Neural-network predictions for real and hypothetical materials (not calculations)

Q: What does ML-r2SCAN+rVV10 with HSE06 band edges give for R32 Ga7Te10(01-12) on Fd-3m Si(110), fit 2?
A: The ΔEc (Ga7Te10 relative to Si) is 0.21 eV.

Q: What does ML-r2SCAN+rVV10 with HSE06 band edges give for P-31m BaSb2O6(10-11) on Fd-3m C(111)?
A: The ΔEc (BaSb2O6 relative to C) is -2.18 eV.

Q: What does ML-r2SCAN+rVV10 with HSE06 band edges give for Pm-3m K3OI(100) on C2/m GaTe(20-1)?
A: The ΔEc (K3OI relative to GaTe) is 0.96 eV.

Task: estimate the ML-r2SCAN+rVV10 with HSE06 band edges result for the Cu3TaS4(100)/BaSnF6(01-12) interface.
Answer: ΔEc (Cu3TaS4 relative to BaSnF6) 0.77 eV

Task: estimate the ML-r2SCAN+rVV10 with HSE06 band edges result for Pm-3m Na3OCl(100) on Cmce Bi2TeO6(010).
Answer: ΔEc (Na3OCl relative to Bi2TeO6) 0.77 eV

Task: estimate the ML-r2SCAN+rVV10 with HSE06 band edges result for the NaF(100)/SiGe(110) interface.
Answer: ΔEc (NaF relative to SiGe) 3.08 eV

Q: What does ML-r2SCAN+rVV10 with HSE06 band edges give for the SrZnF4(001)/SnO2(110) interface, coincidence cell 3?
A: The ΔEc (SrZnF4 relative to SnO2) is 3.04 eV.

Q: What does ML-r2SCAN+rVV10 with HSE06 band edges give for P-3c1 Mg4Nb2O9(0001) on Fm-3m PbSe(111)?
A: The ΔEc (Mg4Nb2O9 relative to PbSe) is 1.70 eV.

Q: What does ML-r2SCAN+rVV10 with HSE06 band edges give for I4/mmm Cs2HgO2(101) on C2/m ZnV2O6(10-1)?
A: The ΔEc (Cs2HgO2 relative to ZnV2O6) is 2.44 eV.

Task: estimate the ML-r2SCAN+rVV10 with HSE06 band edges result for I-42d CuGaS2(110) on Pnma LaScO3(100).
Answer: ΔEc (CuGaS2 relative to LaScO3) -1.30 eV

Q: What does ML-r2SCAN+rVV10 with HSE06 band edges give for the Ar(110)/BaSe(100) interface?
A: The ΔEc (Ar relative to BaSe) is 1.46 eV.

Task: estimate the ML-r2SCAN+rVV10 with HSE06 band edges result for the HfGeO4(112)/LiRhO2(0001) interface.
Answer: ΔEc (HfGeO4 relative to LiRhO2) 0.44 eV